Machine-learning estimates for possibly hypothetical materials (not first-principles results).

Within ML-r²SCAN, ScNi2 in contact with AlGaN2(000-1) is found to have an interface energy of 0.49 J/m².
RuO2 in contact with InGaAs2(110) was studied in ML-r²SCAN, where its interface energy equals -1.67 J/m².
VNi3 in contact with InP(001) was studied in ML-r²SCAN, where its interface energy equals 0.34 J/m².
Within ML-r²SCAN, RhIn on diamond(001) is found to have an interface energy of 4.43 J/m².
Within ML-r²SCAN, Hf2Ga in contact with In2AsP(001) is found to have an interface energy of -0.25 J/m².
Cr3Si in contact with AlGaN2(10-10) was studied in ML-r²SCAN, where its interface energy equals 2.70 J/m².
Within ML-r²SCAN, TaGe2 on AlGaSb2(110) is found to have an interface energy of 1.15 J/m².
Within ML-r²SCAN, HfRh on Si(110) is found to have an interface energy of 0.04 J/m².
Within ML-r²SCAN, NiAs in contact with ZnS(110) is found to have an interface energy of 1.14 J/m².
ZrC in contact with CdTe(001) was studied in ML-r²SCAN, where its interface energy equals 0.62 J/m².
Within ML-r²SCAN, Gd on InP(110) is found to have an interface energy of -3.69 J/m².
VCoSi on BAs(110) was studied in ML-r²SCAN, where its interface energy equals 2.02 J/m².